Rough figures, taken from calculations and perturbed at random.

[approximate DFT-r2SCAN] The three-dimensional diffusion barrier (upper limit) for Mg migration by the vacancy mechanism in HfO2 (P21/c, monoclinic, on Hf's site, paired with a vacancy of Hf, charge -6) (remark: The guest and the vacancy have formal charges of one sign, so they may repel, and be kept together only by the definition) is 3.37 eV.
Q: What is the approximate DFT-HSE06 ΔE_seg (bulk Ge → interface) for Al incorporated on Ge or Si sites at the boundary between the Ge layer and the underlying Si(001) (1.69×10¹⁴/cm²)? A: 0.1 eV.
Approximate DFT-r2SCAN puts the pairing energy ((C_Al–C_O)^+3 formed from C_Al^+1 + C_O^+2, positive if bound) for C on Al's site next to C on O's site in α-Al2O3 (R-3c) (remark: a level of C_Al–C_O may be missing) at 3.7 eV.
The approximate DFT-HSE06 functional places the pairing energy (EF at the CBM, positive if bound) for a nearest-neighbor Zr_La–Va_La pair in hexagonal La2O3 (P-3m1) (remark: the host may rearrange around Zr_La–v_La(-4); Zr_La–v_La(-4) may not be converged) at about -0.2 eV.
When a bilayer with GeH on top of MgPSe3 (remark: this method failed a lab check: barrier for holes) is treated with approximate r2SCAN+rVV10 with HSE06 band edges, the valence band offset of MgPSe3 with respect to GeH is -1.4 eV.
When the W Σ3(112) GB with interstitial F (site 1), interstitial Si (site 3) and substitutional S (tight site) in a 3× supercell is treated with approximate DFT-r2SCAN, the mean segregation energy ΔE_seg per point defect is about -0.39 eV.
The mean segregation energy ΔE_seg per point defect obtained with approximate DFT-r2SCAN for a Σ3(112) W grain boundary co-doped with H at interstitial position 3 and Si on the small-volume W site is -0.17 eV.
For vacancy-mediated Ru diffusion on the Co sublattice in Co (P63/mmc, hcp), the Qd expected from approximate DFT-r2SCAN is 2.80 eV.
What does approximate DFT-r2SCAN give for the transition level ε(+3/+1) measured from the VBM of a nearest-neighbor Va_O–H_i pair in polar orthorhombic HfO2 (Pca21) (remark: the atom fills the vacancy)? 1.41 eV.
